Predictions of a model fitted to DFT (not first-principles results).

1. TaLiK2O4 [Cmm2, #35], (001) face: ML-DFT (r2SCAN) surface energy 0.4 J m⁻²
2. MoBC [P63mc, #186], (10-10) face: ML-DFT (r2SCAN) surface energy 2.9 J m⁻²
3. CuAcSb2 [I4/mmm, #139], (118) face: ML-r²SCAN+rVV10 surface energy 1.0 J m⁻²
4. AgYCa2Te4 [I4/mmm, #139], (112) face: ML-r²SCAN+rVV10 surface energy 0.6 J m⁻²
5. Sc2O [I41/amd, #141], (105) face: ML-r²SCAN+rVV10 surface energy 1.6 J m⁻²
6. Pu2LaO6 [Cmmm, #65], (201) face: ML-DFT (r2SCAN) surface energy 0.8 J m⁻²
7. PdGeO4 [I41md, #109], (100) face: ML-DFT (r2SCAN) surface energy 1.3 J m⁻²
8. Y2Ti3Se4 [Pnma], (010) surface: ML-DFT (r2SCAN) surface energy 1.0 J m⁻²
9. BiLa12Sb3O28 [C2/m, #12], (310) face: ML-DFT (r2SCAN) surface energy 0.9 J m⁻²
10. Hf10SeSb5 [I422, #97], (211) face: ML-DFT (r2SCAN) surface energy 1.4 J m⁻²
11. W2NbTaLi2O12 [P-4, #81], (111) face: ML-DFT (r2SCAN) surface energy 0.9 J m⁻²
12. Ba3PN [P63/mmc], (0001) surface: ML-DFT (r2SCAN) surface energy 0.5 J m⁻²
13. IrOs [P-6m2, #187], (0001) face: ML-DFT (r2SCAN) surface energy 2.8 J m⁻²
14. Au4Al3 [Im-3m], (100) surface: ML-DFT (r2SCAN) surface energy 0.9 J m⁻²
15. V8CaSe14S2 [P2/m, #10], (001) face: ML-DFT (r2SCAN) surface energy 0.2 J m⁻²
16. PbY3C [Pm-3m, #221], (111) face: ML-DFT (r2SCAN) surface energy 1.4 J m⁻²